Surrogate-model predictions

{"formula": "bismuth(0001) deposited on zirconia(110) (polar orthorhombic hafnia structure)", "xc": "ML-r²SCAN+rVV10", "remark": "this method failed a lab check: a work of adhesion's change between two substrates", "work of separation [J m⁻²]": 0.48}
{"formula": "platinum(001) deposited on indium oxide (11−20) (corundum structure)", "xc": "ML-r²SCAN+rVV10", "remark": "this method failed a lab check: a work of adhesion's change between two substrates", "work of separation [J m⁻²]": 1.72}
{"formula": "hexaindium heptasulfide (100) with a bismuth triiodide (01-12) overlayer", "xc": "ML-r²SCAN+rVV10", "work of separation [J m⁻²]": 0.46}
{"formula": "BaMg₂As₂(0001) with a hafnium carbide (100) overlayer", "xc": "ML-r²SCAN+rVV10", "remark": "this method failed a lab check: work of separation", "work of separation [J m⁻²]": 0.86}
{"formula": "tantalum diboride (10-11) with a rhenium(10-10) overlayer", "xc": "ML-r²SCAN+rVV10", "work of separation [J m⁻²]": 4.35}
{"formula": "CuRhO₂(01-12) with a MgPd(110) overlayer", "xc": "ML-r²SCAN+rVV10", "remark": "this method failed a lab check: work of separation", "work of separation [J m⁻²]": 2.27}
{"formula": "LiGa(100) with an erbium(10-10) overlayer", "xc": "ML-r²SCAN+rVV10", "work of separation [J m⁻²]": 2.15}
{"formula": "germanium monosulfide (100) with a zirconium nitride (100) overlayer", "xc": "ML-r²SCAN+rVV10", "remark": "this method failed a lab check: work of separation", "work of separation [J m⁻²]": 0.98}
{"formula": "Fm-3m Ag(110) on Cmcm CaAg(111)", "xc": "ML-r²SCAN+rVV10", "work of separation [J m⁻²]": 1.72}
{"formula": "thallium chloride (110) with a ZrIr₃(100) overlayer", "xc": "ML-r²SCAN+rVV10", "remark": "this method failed a lab check: work of separation", "work of separation [J m⁻²]": 1.31}
{"formula": "Si₃Ge(110) [diamond structure (100)] with a LaMg(110) overlayer", "xc": "ML-r²SCAN+rVV10", "remark": "this method failed a lab check: work of separation", "work of separation [J m⁻²]": 2.71}
{"formula": "P63/mcm Zr5Si3(10-11) on I41md NbP(101)", "xc": "ML-r²SCAN+rVV10", "work of separation [J m⁻²]": 3.6}
{"formula": "rhodium(111) deposited on tin dioxide (101) (rutile structure)", "xc": "ML-r²SCAN+rVV10", "remark": "this method failed a lab check: a work of adhesion's change between two substrates", "work of separation [J m⁻²]": 2.02}
{"formula": "BaMg₂As₂(10-11) with an yttrium monosilicide (010) overlayer", "xc": "ML-r²SCAN+rVV10", "remark": "this method failed a lab check: work of separation", "work of separation [J m⁻²]": 1.18}
{"formula": "barium iodide (001) with a platinum tetrafluoride (010) overlayer", "xc": "ML-r²SCAN+rVV10", "work of separation [J m⁻²]": 1.27}
{"formula": "Cmc21 Ge2ON2(010) on P63mc ZnO(10-10)", "xc": "ML-r²SCAN+rVV10", "work of separation [J m⁻²]": 2.55}
{"formula": "ZrW₂(110) with a TaRu(101) overlayer", "xc": "ML-r²SCAN+rVV10", "work of separation [J m⁻²]": 5.15}
{"formula": "cesium bromide (110) with a Sr₂GeSe₄(100) overlayer", "xc": "ML-r²SCAN+rVV10", "work of separation [J m⁻²]": 0.41}
{"formula": "titanium nickel tin (110) with a Sr₂SnS₄(100) overlayer", "xc": "ML-r²SCAN+rVV10", "work of separation [J m⁻²]": 1.52}
{"formula": "zirconium disulfide (0001) with a SrAg₅(0001) overlayer", "xc": "ML-r²SCAN+rVV10", "remark": "this method failed a lab check: work of separation", "work of separation [J m⁻²]": 1.09}
{"formula": "Cmcm Pd3Te2(110) on Im-3m Fe(100)", "xc": "ML-r²SCAN+rVV10", "work of separation [J m⁻²]": 2.7}
{"formula": "P42/n Nb3Si(100) on C2 Ni5Ge3(110)", "xc": "ML-r²SCAN+rVV10", "work of separation [J m⁻²]": 3.7}
{"formula": "Pnma ZrPtGe(101) on P63/mmc MoSe2(0001)", "xc": "ML-r²SCAN+rVV10", "remark": "this method failed a lab check: work of separation", "work of separation [J m⁻²]": 0.67}
{"formula": "potassium aurate (001) with a VTc(100) overlayer", "xc": "ML-r²SCAN+rVV10", "remark": "this method failed a lab check: work of separation", "work of separation [J m⁻²]": 0.39}